At the ML model of a learned potential level, amorphous As13Ge13Te74 shows a mass density of 5.41 g/cm³.
At the ML model of a learned potential level, amorphous Sr49Si36Sc15 oxynitride with 32% N shows a mass density of 3.84 g/cm³.
According to an ML model of a learned potential, a-Te₅₁Si₄₀Se₉ has a mass density of 3.96 g/cm³.
According to an ML model of a learned potential, a-SiO₂-Al₂O₃-TiO₂ (molar ratio 84.2:9.3:6.6) has a mass density of 2.26 g/cm³.
At the ML model of a learned potential level, a-Ge₅₇Se₂₄Te₁₉ shows a mass density of 4.96 g/cm³.
According to an ML model of a learned potential, a-Al₂O₃-Ta₂O₅-SrO-SiO₂ (molar ratio 35.3:32.8:23.5:8.4) has a mass density of 5.25 g/cm³.
At the ML model of a learned potential level, a-TiO₂-TeO₂ (molar ratio 83:17) shows a mass density of 4.38 g/cm³.
According to an ML model of a learned potential, a-Sb₆₁Ge₂₈S₁₁ has a mass density of 5.46 g/cm³.
At the ML model of a learned potential level, a-SiO₂-Sc₂O₃-La₂O₃ (molar ratio 54:24.1:21.9) shows a mass density of 4.24 g/cm³.
At the ML model of a learned potential level, a-SiO₂-La₂O₃ (molar ratio 74.2:25.8) shows a mass density of 4.11 g/cm³.
According to an ML model of a learned potential, a-Si₀.₆₇Al₀.₂₉Y₀.₀₄O₁.₀₂N₀.₅₅ has a mass density of 2.83 g/cm³.
At the ML model of a learned potential level, a-S₄₆Ge₃₉As₁₅ shows a mass density of 3.56 g/cm³.
According to an ML model of a learned potential, amorphous Al68As32 oxide has a mass density of 3.29 g/cm³.
At the ML model of a learned potential level, amorphous Sb54Sr46 oxide shows a mass density of 4.48 g/cm³.
According to an ML model of a learned potential, a-TeO₂-MgO-SrO (molar ratio 85:10:5) has a mass density of 4.66 g/cm³.
According to an ML model of a learned potential, a-SiO₂-Ta₂O₅-TiO₂ (molar ratio 73.1:19.8:7.2) has a mass density of 3.81 g/cm³.
At the ML model of a learned potential level, a-SiO₂-MgO-Al₂O₃-Ta₂O₅ (molar ratio 45:36.7:11.2:7.1) shows a mass density of 3.41 g/cm³.
At the ML model of a learned potential level, a-SiO₂-Y₂O₃-ZrO₂-Ta₂O₅ (molar ratio 56.4:17.2:20.9:5.5) shows a mass density of 4.14 g/cm³.
At the ML model of a learned potential level, a-Al₂O₃-Ta₂O₅-SiO₂ (molar ratio 42.6:31.3:26.1) shows a mass density of 4.64 g/cm³.
According to an ML model of a learned potential, a-Te₈₄Ge₁₄Sb₂ has a mass density of 5.54 g/cm³.
At the ML model of a learned potential level, amorphous Sb14Se86 shows a mass density of 4.53 g/cm³.
At the ML model of a learned potential level, a-Si28.3Sc6.6Al3.9O39.2N22 shows a mass density of 2.82 g/cm³.
At the ML model of a learned potential level, a-Se₅₉As₂₈Ge₁₃ shows a mass density of 4.11 g/cm³.
According to an ML model of a learned potential, amorphous Si54La29Ta17 oxide has a mass density of 4.47 g/cm³.
According to an ML model of a learned potential, a-Ta₀.₄₄Si₀.₃₉Sr₀.₁₇O₁.₀₇N₀.₆₅ has a mass density of 5.56 g/cm³.
According to an ML model of a learned potential, amorphous As64Th31La5 oxide has a mass density of 4.58 g/cm³.
At the ML model of a learned potential level, a-Te₈₁S₁₂Sb₇ shows a mass density of 5.64 g/cm³.
According to an ML model of a learned potential, a-Se₄₆Si₂₉Sn₁₈Te₇ has a mass density of 4.06 g/cm³.
According to an ML model of a learned potential, a-Te₆₀S₂₂Sb₁₂Si₆ has a mass density of 5.01 g/cm³.
According to an ML model of a learned potential, amorphous Al38Sc28Ta24Sb10 oxide has a mass density of 4.83 g/cm³.
According to an ML model of a learned potential, a-S₃₈As₂₆Ge₁₂Sb₁₂Se₁₂ has a mass density of 3.75 g/cm³.
At the ML model of a learned potential level, amorphous Si45Ta29La26 oxide shows a mass density of 4.99 g/cm³.